Formula & Space group & Method & Estimated bandgap energy [eV] \\
\hline
Al$_7$BSb$_8$ & P3m1, No. 156 & ML-r2SCAN & 0.81 \\
spinel cadmium cobaltite & - & ML-r2SCAN+U & 2.24 \\
Al32SbAs31 & P-43m & ML-r2SCAN & 1.60 \\
LaTaTcMo$_2$O$_6$ & Cm, No. 8 & ML-r2SCAN & 0.00 \\